# ML estimates

tetragonal CaAg2O2 (space group I41/amd, tetragonal) | ML-hybrid DFT (HSE06) | predicted band gap E_g: 2.67 eV
Ca16Al2Te7O40 (space group Cmcm) | ML-hybrid DFT (HSE06) | predicted band gap E_g: 4.23 eV
rhombohedral PrBiAl2O6 (space group R3, rhombohedral) | ML-hybrid DFT (HSE06) (remark: 4f levels left out) | predicted band gap E_g: 4.57 eV
monoclinic SrLaInHfO6 (space group P21, monoclinic) | ML-hybrid DFT (HSE06) | predicted band gap E_g: 5.89 eV
monoclinic ZnGaAlGeN4 (space group C2, monoclinic) | ML-HSEsol | predicted band gap E_g: 3.62 eV
triclinic C18H20N8O2Ge (space group P-1, triclinic) | ML-hybrid DFT (HSE06) | predicted band gap E_g: 3.98 eV
Np4Tl6Sb2Se3S9 (space group C2/m) | ML-hybrid DFT (HSE06) | predicted band gap E_g: 1.28 eV
triclinic Ga24H16NaP10Se2 (space group P-1, triclinic) | ML-hybrid DFT (HSE06) | predicted band gap E_g: 1.98 eV
Nd3HfZrNiO9 (space group P21/c) | ML-hybrid DFT (HSE06) (remark: 4f levels left out) | predicted band gap E_g: 1.69 eV
KLaGeS4 (space group P21) | ML-HSE06+D3 | predicted band gap E_g: 3.45 eV
monoclinic AgNaWS4 (space group P21/m, monoclinic) | ML-hybrid DFT (HSE06) | predicted band gap E_g: 2.26 eV
MnNi5As (space group P4/mmm) | ML-hybrid DFT (HSE06) | predicted band gap E_g: 0.00 eV